Task: estimate the ML-r2SCAN+rVV10 result for 70.9Nb$_{2}$O$_{5}$-29.1WO$_{3}$ glass (mol%) (remark: a learned potential made the glass).
Answer: Young's modulus 51.8 GPa

Q: What does ML-r2SCAN+rVV10 with HSE06 band edges give for LaOBr(001) [P4/nmm] on a HfO$_{2}$(0001) [P$\bar{3}$m1] substrate?
A: The valence offset (film less substrate) is 0.46 eV.

Q: What does ML-r2SCAN+rVV10 give for Hf$_{0.57}$Zr$_{0.25}$Si$_{0.18}$O$_{1.607}$N$_{0.262}$ glass (remark: a learned potential made the glass)?
A: The density is 7.38 g/cm³.

Q: What does an ML model of a dielectric-dependent hybrid + SOC give for KTa$_{0.75}$Nb$_{0.25}$O$_{3}$/PbSn$_{0.25}$Ti$_{0.75}$O$_{3}$ on K$_{0.5}$Na$_{0.5}$NbO$_{3}$(001) (remark: this method failed a lab check)?
A: The hole barrier from the first layer into the second is -1.06 eV.

Task: estimate the ML-DFT-r2SCAN result for NaInSbPF$_{12}$ (P4/n, No. 85).
Answer: hole mass 7.4 m_e

Q: What does ML-DFT-r2SCAN give for Ni$_{2}$Se (Pnma, No. 62)?
A: The shear modulus is 37.4 GPa.

Q: What does ML-DFT-r2SCAN give for SrSi$_{7}$N$_{10}$ (Pc, No. 7)?
A: The hole mass is 3.08 m_e.

Q: What does ML-HSE06 + SOC give for AlAs$_{0.125}$P$_{0.875}$/Al$_{0.5}$Ga$_{0.5}$P on GaP(110) (remark: this method failed a lab check)?
A: The electron barrier from the first layer into the second is 0.32 eV.

Task: estimate the ML-DFT-r2SCAN result for 67SiO$_{2}$-33WO$_{3}$ glass (mol%) (remark: a learned potential made the glass).
Answer: static dielectric constant 5.50

Q: What does ML-DFT-r2SCAN give for Zr$_{5}$CuTe$_{2}$PtRh$_{4}$ (P$\bar{6}$2m, No. 189)?
A: The shear modulus is 54 GPa.

Task: estimate the ML-r2SCAN+rVV10 result for MgZrAs$_{2}$Se$_{3}$S$_{3}$ (P$\bar{1}$, No. 2).
Answer: estimated band gap 1.05 eV

Q: What does ML-r2SCAN+rVV10 with HSE06 band edges give for Ba$_{2}$ZnBi$_{2}$(011) [Ibam] on a Rb$_{2}$O(110) [Fm$\bar{3}$m] substrate, fit 2?
A: The valence offset (film less substrate) is 1.91 eV.

Task: estimate the ML-DFT-r2SCAN result for GaTi/a-ZrO$_{2}$, with 2 O/nm² at the interface (remark: a learned potential made the glass).
Answer: unrelaxed work of separation 3.31 J/m²

Q: What does ML-r2SCAN with HSE06 band edges give for a ScAl$_{3}$/Si(100) Schottky contact, with Ag segregated at the interface (remark: this method failed a lab check)?
A: The electron barrier is 0.26 eV.

Q: What does ML-DFT-r2SCAN give for MoY/a-HfSiO$_{4}$ (remark: a learned potential made the glass)?
A: The unrelaxed work of separation is 2.63 J/m².

Task: estimate the ML-DFT-r2SCAN result for Al$_{0.92}$Mg$_{0.08}$O$_{1.332}$N$_{0.085}$ glass (remark: a learned potential made the glass).
Answer: estimated gap with tail states 3.52 eV

Q: What does ML-DFT-r2SCAN give for Tm2Ni2In (Cmmm)?
A: The energy of formation is -0.58 eV per atom.

Q: What does ML-DFT-r2SCAN give for Sr$_{3}$LaIn$_{2}$ (Pmc2$_{1}$, No. 26)?
A: The bulk modulus is 26.2 GPa.

Q: What does ML-r2SCAN+U give for a (1 1 0)-oriented BaAg$_{2}$MnV$_{2}$O$_{8}$ surface (P$\bar{3}$, No. 147)?
A: The surface energy is 0.68 J/m².

Task: estimate the ML-r2SCAN+rVV10 result for BeGe$_{2}$P$_{2}$ (P2, No. 3).
Answer: mean electron mass 0.36 electron masses

Task: estimate the ML-r2SCAN+rVV10 result for the (100) surface of Y2Zn3Ga2SiSe7 (P21).
Answer: ionization potential 5.19 eV

Q: What does ML-DFT-r2SCAN give for the Ir_Ca + Ca_Ir antisite pair in CaIrBe (P4/nmm, No. 129) (charge: 0)?
A: The energy to exchange two nearby atoms is 4.61 eV.

Q: What does ML-DFT-r2SCAN give for the (1 1 $\bar{1}$) surface of Ga$_{2}$O$_{2}$(O$_{2}$) (C2/m, No. 12)?
A: The surface energy is 0.83 J/m².

Task: estimate the ML-DFT-r2SCAN result for 70.3Al$_{2}$O$_{3}$-9.9Y$_{2}$O$_{3}$-19.8HfO$_{2}$ glass (mol%) (remark: a learned potential made the glass).
Answer: static dielectric constant 10.8

Q: What does ML-DFT-r2SCAN give for RuNi$_{3}$Mg$_{4}$ (I4/mmm, No. 139)?
A: The energy of formation is -0.10 eV per atom.

Task: estimate the ML-DFT-PBEsol result for Mn$_{13}$Si$_{3}$ (Pm$\bar{3}$m, No. 221).
Answer: resistivity at 300 K 87 μΩ cm

Q: What does ML-r2SCAN+U give for KFeF$_{3}$ (C2/c, No. 15) (remark: without LO-TO splitting)?
A: The top optical phonon is 484 cm⁻¹.

Task: estimate the ML-r2SCAN+U and HSE06 result for Mn$_{3}$Ta$_{2}$O$_{8}$ (I4$_{1}$/a, No. 88).
Answer: static permittivity 49.3

Q: What does ML-r2SCAN+rVV10 give for 61.3Ta$_{2}$O$_{5}$-21TiO$_{2}$-17.7SiO$_{2}$ glass (mol%) (remark: a learned potential made the glass)?
A: The Young's modulus is 90 GPa.

Q: What does ML-DFT-r2SCAN give for amorphous SiO2/HfO2 with an oxide layer of 75% Dy and 25% Li (remark: a learned potential made the glass; this method failed a lab check; the HfO2 is largely crystalline)?
A: The threshold shift is -0.568 V.

Q: What does ML-DFT-r2SCAN give for a dilute Co dopant in Pt?
A: The heat of solution from its element is -0.65 eV.

Q: What does ML-r2SCAN+rVV10 give for Al-terminated Ti$_{3}$AlC$_{2}$(0001) covered by Re(0001) (remark: this method failed a lab check)?
A: The work of separation is 4.22 J/m².